Estimates from a network trained on simulations for possibly hypothetical materials (not first-principles results).

Rb2SrTaO3F3 (space group R3m, rhombohedral)
functional: ML-r2SCAN meta-GGA
hole mass: 4.7 m_e

BaMn2V4P2O13 (space group Pbcm, orthorhombic)
functional: ML-r²SCAN+U
hole mass: 16.7 m_e

Sc3In3Se4S2 (space group Cmcm, orthorhombic)
functional: ML-r²SCAN+rVV10
hole mass: 0.35 m_e

Mg3NF3 (space group Pm-3m, cubic)
functional: ML-r²SCAN+rVV10
hole mass: 1.45 m_e

Na8N2Te (space group P4/mmm)
functional: ML-r2SCAN meta-GGA
hole mass: 2.76 m_e

InGaTe3 (space group P-4)
functional: ML-r²SCAN+rVV10
hole mass: 0.57 m_e

ZrSi2N4 (space group R-3m, rhombohedral)
functional: ML-r2SCAN meta-GGA
hole mass: 1.25 m_e

Cs4CaCl6 (space group R-3c)
functional: ML-r²SCAN+rVV10
hole mass: 11.6 m_e

AgNiGaCl6 (space group R-3m)
functional: ML-r²SCAN+U
hole mass: 3.5 m_e

AgBSe2O8 (space group P4/ncc, tetragonal)
functional: ML-r2SCAN meta-GGA
hole mass: 8.9 m_e

KTlTb2Te4 (space group P-6m2, hexagonal)
functional: ML-r2SCAN meta-GGA
hole mass: 0.43 m_e

RbTaOBr4 (space group C2, monoclinic)
functional: ML-r²SCAN+rVV10
hole mass: 2.13 m_e

Cs3Pb2Br5F2 (space group P-1, triclinic)
functional: ML-r²SCAN+rVV10
hole mass: 0.96 m_e

SmV2O6(IO3) (space group Pbcm, orthorhombic)
functional: ML-r2SCAN meta-GGA
hole mass: 5.3 m_e

MoSb2O6 (space group C2/m, monoclinic)
functional: ML-r²SCAN+rVV10
hole mass: 1.32 m_e

BaPdV2O8 (space group P-3)
functional: ML-r2SCAN meta-GGA
hole mass: 3.7 m_e

K4BiNp3Te8 (space group R-3m, rhombohedral)
functional: ML-r²SCAN+rVV10
hole mass: 1.87 m_e

BiSc2S4Br (space group C2/m, monoclinic)
functional: ML-r²SCAN+rVV10
hole mass: 0.79 m_e

Ba7Pd(CrO3)6 (space group R-3, rhombohedral)
functional: ML-r2SCAN meta-GGA
hole mass: 19.6 m_e

CdSn(TaO4)2 (space group C2/m, monoclinic)
functional: ML-r2SCAN meta-GGA
hole mass: 2.08 m_e

ZrV2Se4 (space group Cm)
functional: ML-r2SCAN meta-GGA
hole mass: 2.52 m_e

Mg3In2S6 (space group C2/m)
functional: ML-r2SCAN meta-GGA
hole mass: 0.94 m_e

PrCrTeO6 (space group P-1)
functional: ML-r²SCAN+U
hole mass: 9.5 m_e

SiCa3RhO6 (space group P21)
functional: ML-r2SCAN meta-GGA
hole mass: 7.4 m_e

PtSiS (space group Pmn21, orthorhombic)
functional: ML-r²SCAN+rVV10
hole mass: 0.38 m_e

CdIn2GeAs4 (space group I-42m, tetragonal)
functional: ML-r²SCAN+rVV10
hole mass: 0.37 m_e

Sr2SiO4 (space group Pna21, orthorhombic)
functional: ML-r2SCAN meta-GGA
hole mass: 9.7 m_e

K2Ca3Si3O10 (space group C2/c, monoclinic)
functional: ML-r2SCAN meta-GGA
hole mass: 7.2 m_e

La5AlSi2O13 (space group P21/m, monoclinic)
functional: ML-r2SCAN meta-GGA
hole mass: 5.2 m_e

GaTiVO6 (space group Cm)
functional: ML-r2SCAN meta-GGA
hole mass: 2.44 m_e

LiTlCr2Cu2I12Cl2 (space group P-1)
functional: ML-r²SCAN+U+rVV10
hole mass: 1.56 m_e

Rb2Mn(PO4)2 (space group P-3, trigonal)
functional: ML-r²SCAN+U
hole mass: 11.4 m_e